ML-DFT-r2SCAN predicts that a neutral Mg vacancy in Ca5LaMg4 [I-43d] (Mg-rich) has a ΔEf of 0.79 eV. ML-DFT-r2SCAN predicts that Al2Au2Th [P4/nmm] has a B0 of 126 GPa. ML-DFT-r2SCAN gives Ga3CrNd [I4mm] a ħω_p of 2.96 eV. an ML model of a dielectric-dependent hybrid + SOC predicts that the Sr0.5Ca0.5SnO3/SrTiO3 heterojunction on Na0.5Ag0.5NbO3(001) (remark: this method failed a lab check) has a CBO (SrTiO3 − Sr0.5Ca0.5SnO3) of -0.45 eV. ML-r²SCAN+rVV10 with HSE06 band edges gives Hg on Mg's site in Mg2TeSe [Cm] (remark: further charges may be stable) a (+/0) charge transition level above the VBM of 0.09 eV. ML-r²SCAN+rVV10 predicts that LiBTeO [P3] has a shear modulus of 27.2 GPa. ML-r²SCAN+rVV10 gives SrAgK2Cl5 [Cmc2_1] an electron effective mass m* of 0.52 m_e. ML-r²SCAN+D3 predicts that a-Ge–Te–Se (25 at.% Ge, 23 at.% Te and 52 at.% Se) (remark: a learned potential made the glass) has a per-atom formation energy of -0.09 eV/atom. ML-DFT-r2SCAN predicts that the (10-1) surface of LaSbS3 [P21/m] (from the bulk band edges) has an IP of 5.03 eV. ML-r²SCAN+rVV10 gives the VSe2/1L-h-BN junction an unrelaxed work of separation W_sep of 0.28 J/m^2. ML-r²SCAN+rVV10 with HSE06 band edges gives a cubic BaTe(100)/orthorhombic In4Te3(100) junction a VBO (BaTe − In4Te3) of -0.89 eV. ML-DFT-r2SCAN gives a pair of Ge_Ga and Ga_Ge antisite defects in Ga2ZnGeN4 [P-42m] (charge: 0) a formation energy of a close antisite pair of 0.41 eV. ML-DFT-r2SCAN predicts that a neutral O vacancy in SiIrO4 [Cmmm] (O-rich) has a ΔEf of 3.80 eV. ML-DFT-r2SCAN gives the AuPt2MgO6(010) surface [Cmmm] a specific surface energy of 1.22 J/m^2. an ML model of a dielectric-dependent hybrid + SOC gives the PbHf0.5Sn0.5O3/La0.5Bi0.5ScO3 heterojunction on Sr0.5Pb0.5Zr0.25Ti0.75O3(001) (remark: this method failed a lab check) a CBO (La0.5Bi0.5ScO3 − PbHf0.5Sn0.5O3) of 0.69 eV. ML-r²SCAN with HSE06 band edges gives the point defect N_C in C11H14N4 [P-1] (remark: further charges may be stable) a (0/−) charge transition level above the VBM of 2.08 eV.